These calculated values have been blurred a little, so none is exact

formula & symmetry & system & theory & remark & result \\
\hline
theta-Al$_2$O$_3$ & - & V$_{\mathrm{O}}$–Hf$_{\mathrm{Al}}$ pair & approximate HSE06 & - & transition level above valence band (+1/0) 4.47 eV \\
zinc-blende TeZn & - & V$_{\mathrm{Te}}$–Cl$_{\mathrm{Te}}$ pair & approximate HSE06 & the host may rearrange around Cl_Te–v_Te(+1); the host may rearrange around Cl_Te–v_Te(-1) & transition level below conduction band (+1/-1) 1.21 eV \\
low quartz (O$_2$Si) & - & H$_{\mathrm{i}}$–P$_{\mathrm{Si}}$ pair & approximate HSE06 & - & binding energy (positive if they attract) (P_Si(+1) + H_i(-1) → P_Si–H_i(0)) 1.95 eV \\
tetragonal SrTiO3 & I4/mcm & Sc on Ti's site next to Sc on Ti's site & approximate HSE06 & sensitive to the host's soft mode; the perfect host can distort, which the reference lacks & transition level above valence band (0/-2) 0.9 eV \\
diamond cubic Si & No. 227 & P$_{\mathrm{Si}}$–Ge$_{\mathrm{Si}}$ pair & approximate HSE06 & - & binding energy (positive if they attract) (Ge_Si(0) + P_Si(+1) → Ge_Si–P_Si(+1)) -0.1 eV \\
β-Ga$_2$O$_3$ & - & interstitial Fe diffusion, +2 charge state, unpaired electrons: 4 & approximate r²SCAN & - & migration barrier (along [0 1 0]) 0.03 eV \\
HfSiO4 & I41/amd & B on Si's site next to Ti on Hf's site & approximate HSE06 & the host may rearrange around B_Si–Ti_Hf(+2) & binding energy (positive if they attract) (Fermi level at the valence band's top) 0.14 eV \\
cubic In$_2$O$_3$ & - & Ge$_{\mathrm{In}}$–Al$_{\mathrm{In}}$ pair & approximate HSE06 & - & binding energy (positive if they attract) (Al_In(0) + Ge_In(+1) → Al_In–Ge_In(+1)) 0.2 eV \\